# A fitted model's guesses for known or invented materials

According to ML-r²SCAN+rVV10 with HSE06 band edges, the M′-fergusonite-type YTaO4(−111)/Co(0001) interface has an electron injection barrier of 1.86 eV. At the ML-r²SCAN+rVV10 with HSE06 band edges level, Au(001) on La2SiO5(−101) (X1 oxyorthosilicate structure) shows an electron injection barrier of 3.55 eV. According to ML-r²SCAN+rVV10 with HSE06 band edges, the ZrO2(001) (baddeleyite type)/Cd(0001) interface has an electron injection barrier of 0.91 eV. According to ML-r²SCAN+rVV10 with HSE06 band edges, Ta(110) on GaN(10−10) (wurtzite structure) has an electron injection barrier of 0.99 eV. At the ML-r²SCAN+rVV10 with HSE06 band edges level, the orthorhombic perovskite-type NaTaO3(120)/NiAl(110) interface shows an electron injection barrier of 0.03 eV. According to ML-r²SCAN+rVV10 with HSE06 band edges, the Al2O3(100) (β-gallia type)/Rh(001) interface has an electron injection barrier of 2.91 eV. At the ML-r²SCAN+rVV10 with HSE06 band edges level, Ba(110) on Sr-ended SrHfO3(010) (orthorhombic perovskite structure) shows an electron injection barrier of 1.09 eV. According to ML-r²SCAN+rVV10 with HSE06 band edges, Au(111) on SnO2(110) (rutile structure) has an electron injection barrier of -0.04 eV. At the ML-r²SCAN+rVV10 with HSE06 band edges level, the fluorite-type CaF2(110)/Au(001) interface shows an electron injection barrier of 5.32 eV. According to ML-r²SCAN+rVV10 with HSE06 band edges, Ir(111) on YF3(010) (β-YF3 structure) has an electron injection barrier of 4.54 eV. At the ML-r²SCAN+rVV10 with HSE06 band edges level, the β-YF3-type YF3(111)/Ru(0001) interface shows an electron injection barrier of 4.17 eV. At the ML-r²SCAN+rVV10 with HSE06 band edges level, Ta(110) on CaMoO4(112) (scheelite structure) shows an electron injection barrier of 0.60 eV. At the ML-r²SCAN+rVV10 with HSE06 band edges level, the ZrO2(101) (tetragonal zirconia type)/Mo(110) interface shows an electron injection barrier of 1.53 eV. At the ML-r²SCAN+rVV10 with HSE06 band edges level, Pd(111) on MgO(110) (rock salt structure) shows an electron injection barrier of 3.62 eV. According to ML-r²SCAN+rVV10 with HSE06 band edges, the scheelite-type LiYF4(101)/Ir(001) interface has an electron injection barrier of 4.91 eV. According to ML-r²SCAN+rVV10 with HSE06 band edges, Rh(111) on Y2SiO5(001) (X2 oxyorthosilicate structure) has an electron injection barrier of 3.71 eV. According to ML-r²SCAN+rVV10 with HSE06 band edges, NiAl(110) on BaWO4(101) (scheelite structure) has an electron injection barrier of 2.23 eV. According to ML-r²SCAN+rVV10 with HSE06 band edges, the rock salt-type SrO(001)/Cu3Au(111) interface has an electron injection barrier of 2.61 eV. According to ML-r²SCAN+rVV10 with HSE06 band edges, the wolframite-type ZnWO4(010)/Sn(100) interface has an electron injection barrier of 0.56 eV. According to ML-r²SCAN+rVV10 with HSE06 band edges, the Ti-ended tetragonal perovskite-type PbTiO3(100)/Cr(110) interface has an electron injection barrier of 0.23 eV. According to ML-r²SCAN+rVV10 with HSE06 band edges, the orthorhombic perovskite-type YAlO3(010)/Ru(0001) interface has an electron injection barrier of 4.05 eV. At the ML-r²SCAN+rVV10 with HSE06 band edges level, Ir(001) on In2O3(0001) (corundum structure) shows an electron injection barrier of -0.13 eV. At the ML-r²SCAN+rVV10 with HSE06 band edges level, the HfO2(001) (tetragonal zirconia type)/Re(0001) interface shows an electron injection barrier of 2.01 eV. According to ML-r²SCAN+rVV10 with HSE06 band edges, the TiO2(001) (anatase type)/Ru(0001) interface has an electron injection barrier of 0.42 eV. At the ML-r²SCAN+rVV10 with HSE06 band edges level, the thortveitite-type Sc2Si2O7(110)/Zn(0001) interface shows an electron injection barrier of 1.71 eV. At the ML-r²SCAN+rVV10 with HSE06 band edges level, the monoclinic tungsten trioxide-type WO3(−101)/Os(0001) interface shows an electron injection barrier of 0.07 eV. According to ML-r²SCAN+rVV10 with HSE06 band edges, Mo(110) on Al-ended LiAlO2(101) (γ-LiAlO2 structure) has an electron injection barrier of 2.83 eV. According to ML-r²SCAN+rVV10 with HSE06 band edges, the Ti-ended tetragonal perovskite-type PbTiO3(100)/TiAl(101) interface has an electron injection barrier of 0.28 eV. According to ML-r²SCAN+rVV10 with HSE06 band edges, the scheelite-type SrMoO4(001)/Ga(010) interface has an electron injection barrier of 0.79 eV. According to ML-r²SCAN+rVV10 with HSE06 band edges, the C(111) (diamond type)/Pd(111) interface has an electron injection barrier of 3.90 eV. At the ML-r²SCAN+rVV10 with HSE06 band edges level, the rutile-type ZnF2(110)/V(110) interface shows an electron injection barrier of 1.34 eV.